compound; method; remark; result
amorphous Sr₀.₆Si₀.₄O₁.₄ on a Ge₇Sn substrate; ML-r2SCAN with hybrid band edges; "a learned potential made the glass; this method failed a lab check"; CBO (Sr₀.₆Si₀.₄O₁.₄ − Ge₇Sn) 3.28 eV
amorphous Tb₀.₇Ba₀.₃O₀.₉₈N₀.₂₅ on a GaN substrate; ML-r2SCAN with hybrid band edges; "a learned potential made the glass; this method failed a lab check; 4f levels left out"; CBO (Tb₀.₇Ba₀.₃O₀.₉₈N₀.₂₅ − GaN) 0.77 eV